Learned estimates of DFT results (not calculations):

## GaAs1−xSbx (x = 0.9375)/AlSb heterojunction, strained to InP (110)
ML-HSE06 + spin-orbit coupling results
remark: this method failed a lab check
CBO (AlSb − GaAs0.0625Sb0.9375): -0.04 eV

## In0.25Al0.5Ga0.25N/AlN heterojunction, strained to AlN (0001)
ML-HSE06 + spin-orbit coupling results
remark: this method failed a lab check
CBO (AlN − In0.25Al0.5Ga0.25N): 1.65 eV

## Zn0.75Mg0.25S0.3125Te0.6875/GaAs0.5625P0.4375 on GaAs0.1875P0.8125(001)
ML-HSE06 + spin-orbit coupling results
remark: this method failed a lab check
CBO (GaAs0.5625P0.4375 − Zn0.75Mg0.25S0.3125Te0.6875): 0.22 eV

## Si0.53125Ge0.46875/Si0.875Ge0.125 on GaAs(110)
ML-HSE06 + spin-orbit coupling results
remark: this method failed a lab check
CBO (Si0.875Ge0.125 − Si0.53125Ge0.46875): -0.22 eV

## AlAs1−xSbx (x = 0.8125)/InxGa1−xP (x = 0.875) heterojunction, strained to InAs (001)
ML-HSE06 + spin-orbit coupling results
remark: this method failed a lab check
CBO (In0.875Ga0.125P − AlAs0.1875Sb0.8125): -0.86 eV

## InxAl1−xP (x = 0.625)/Al0.25Ga0.75As0.75Sb0.25 heterojunction, strained to In0.4375Al0.5625As0.4375P0.5625 (001)
ML-HSE06 + spin-orbit coupling results
remark: this method failed a lab check
CBO (Al0.25Ga0.75As0.75Sb0.25 − In0.625Al0.375P): -0.14 eV

## In0.6875Al0.1875Ga0.125As/InAs1−xPx (x = 0.8125) heterojunction, strained to In0.5Al0.5As (001)
ML-HSE06 + spin-orbit coupling results
remark: this method failed a lab check
CBO (InAs0.1875P0.8125 − In0.6875Al0.1875Ga0.125As): 0.10 eV

## GaP0.25Sb0.75/In0.8125Al0.1875P on GaP0.75Sb0.25(001)
ML-HSE06 + spin-orbit coupling results
remark: this method failed a lab check
CBO (In0.8125Al0.1875P − GaP0.25Sb0.75): -0.03 eV

## In0.0625Al0.0625Ga0.875As0.625P0.3125Sb0.0625/Ge heterojunction, strained to Si0.25Ge0.75 (001)
ML-HSE06 + spin-orbit coupling results
remark: this method failed a lab check
CBO (Ge − In0.0625Al0.0625Ga0.875As0.625P0.3125Sb0.0625): -0.08 eV

## AlAs1−xPx (x = 0.5625)/InxAl1−xAs (x = 0.5625) heterojunction, strained to GaAs (001)
ML-HSE06 + spin-orbit coupling results
remark: this method failed a lab check
CBO (In0.5625Al0.4375As − AlAs0.4375P0.5625): 0.17 eV

## CdS1−xTex (x = 0.9375)/HgxCd1−xTe (x = 0.0625) heterojunction, strained to CdTe (001)
ML-HSE06 + spin-orbit coupling results
remark: this method failed a lab check
CBO (Hg0.0625Cd0.9375Te − CdS0.0625Te0.9375): 0.01 eV

## Si1−xGex (x = 0.3125)/Ge1−xSnx (x = 0.03125) heterojunction, strained to GaAs (110)
ML-HSE06 + spin-orbit coupling results
remark: this method failed a lab check
CBO (Ge0.96875Sn0.03125 − Si0.6875Ge0.3125): 0.21 eV

## InP1−xSbx (x = 0.375)/ZnxMg1−xTe (x = 0.9375) heterojunction, strained to InP (001)
ML-HSE06 + spin-orbit coupling results
remark: this method failed a lab check
CBO (Zn0.9375Mg0.0625Te − InP0.625Sb0.375): 1.10 eV

## Al0.8125Ga0.1875Sb/Hg0.3125Mg0.6875Se on InP(110)
ML-HSE06 + spin-orbit coupling results
remark: this method failed a lab check
CBO (Hg0.3125Mg0.6875Se − Al0.8125Ga0.1875Sb): -0.62 eV

## HgxMg1−xTe (x = 0.25)/Hg0.375Mg0.625Se0.5625Te0.4375 heterojunction, strained to ZnTe (001)
ML-HSE06 + spin-orbit coupling results
remark: this method failed a lab check
CBO (Hg0.375Mg0.625Se0.5625Te0.4375 − Hg0.25Mg0.75Te): -0.63 eV

## InAs/Hg0.1875Zn0.4375Mg0.375Se on InP(001)
ML-HSE06 + spin-orbit coupling results
remark: this method failed a lab check
CBO (Hg0.1875Zn0.4375Mg0.375Se − InAs): 0.57 eV

## Si1−xGex (x = 0.0625)/Ge heterojunction, strained to Ge (110)
ML-HSE06 + spin-orbit coupling results
remark: this method failed a lab check
CBO (Ge − Si0.9375Ge0.0625): 0.43 eV

## GaAs1−xPx (x = 0.75)/InN heterojunction, strained to GaAs0.1875P0.8125 (001)
ML-HSE06 + spin-orbit coupling results
remark: this method failed a lab check
CBO (InN − GaAs0.25P0.75): -1.28 eV

## GaAs0.5625P0.4375/AlAs0.25P0.75 on In0.0625Ga0.9375As(001)
ML-HSE06 + spin-orbit coupling results
remark: this method failed a lab check
CBO (AlAs0.25P0.75 − GaAs0.5625P0.4375): -0.46 eV

## ZnTe/Al0.75Ga0.25As0.5625Sb0.4375 heterojunction, strained to InP (001)
ML-HSE06 + spin-orbit coupling results
remark: this method failed a lab check
CBO (Al0.75Ga0.25As0.5625Sb0.4375 − ZnTe): -0.36 eV

## AlxGa1−xAs (x = 0.8125)/AlAs heterojunction, strained to InP (001)
ML-HSE06 + spin-orbit coupling results
remark: this method failed a lab check
CBO (AlAs − Al0.8125Ga0.1875As): -0.06 eV

## Al0.75Ga0.25As0.375Sb0.625/InxGa1−xAs (x = 0.375) heterojunction, strained to GaAs (001)
ML-HSE06 + spin-orbit coupling results
remark: this method failed a lab check
CBO (In0.375Ga0.625As − Al0.75Ga0.25As0.375Sb0.625): -0.44 eV

## ZnxMg1−xS (x = 0.125)/Al0.3125Ga0.6875As0.0625P0.9375 heterojunction, strained to GaAs (001)
ML-HSE06 + spin-orbit coupling results
remark: this method failed a lab check
CBO (Al0.3125Ga0.6875As0.0625P0.9375 − Zn0.125Mg0.875S): -0.40 eV

## HgxZn1−xTe (x = 0.125)/Hg0.5Cd0.5Se0.0625Te0.9375 heterojunction, strained to InAs0.3125P0.6875 (110)
ML-HSE06 + spin-orbit coupling results
remark: this method failed a lab check
CBO (Hg0.5Cd0.5Se0.0625Te0.9375 − Hg0.125Zn0.875Te): -1.03 eV

## GaAs1−xPx (x = 0.0625)/AlAs1−xPx (x = 0.3125) heterojunction, strained to GaP (001)
ML-HSE06 + spin-orbit coupling results
remark: this method failed a lab check
CBO (AlAs0.6875P0.3125 − GaAs0.9375P0.0625): -0.51 eV

## InxAl1−xAs (x = 0.5625)/Al0.5Ga0.5As0.25Sb0.75 heterojunction, strained to In0.125Al0.875Sb (001)
ML-HSE06 + spin-orbit coupling results
remark: this method failed a lab check
CBO (Al0.5Ga0.5As0.25Sb0.75 − In0.5625Al0.4375As): 0.56 eV

## Al0.5Ga0.5As0.25Sb0.75/InAs heterojunction, strained to In0.6875Al0.3125As (001)
ML-HSE06 + spin-orbit coupling results
remark: this method failed a lab check
CBO (InAs − Al0.5Ga0.5As0.25Sb0.75): -1.23 eV

## GaAs1−xSbx (x = 0.875)/In0.1875Al0.8125As0.625Sb0.375 heterojunction, strained to GaAs (001)
ML-HSE06 + spin-orbit coupling results
remark: this method failed a lab check
CBO (In0.1875Al0.8125As0.625Sb0.375 − GaAs0.125Sb0.875): -0.14 eV

## Cd0.1875Mg0.8125S0.6875Se0.3125/GaAs heterojunction, strained to GaAs (001)
ML-HSE06 + spin-orbit coupling results
remark: this method failed a lab check
CBO (GaAs − Cd0.1875Mg0.8125S0.6875Se0.3125): -0.22 eV

## In0.1875Ga0.8125As/In0.5Ga0.5As0.6875P0.3125 on Si0.75Ge0.25(001)
ML-HSE06 + spin-orbit coupling results
remark: this method failed a lab check
CBO (In0.5Ga0.5As0.6875P0.3125 − In0.1875Ga0.8125As): -0.02 eV

## HgxCd1−xTe (x = 0.625)/HgxCd1−xTe (x = 0.6875) heterojunction, strained to CdTe (001)
ML-HSE06 + spin-orbit coupling results
remark: this method failed a lab check
CBO (Hg0.6875Cd0.3125Te − Hg0.625Cd0.375Te): -0.08 eV

## ZnxMg1−xSe (x = 0.0625)/AlxGa1−xSb (x = 0.1875) heterojunction, strained to InAs (001)
ML-HSE06 + spin-orbit coupling results
remark: this method failed a lab check
CBO (Al0.1875Ga0.8125Sb − Zn0.0625Mg0.9375Se): -0.04 eV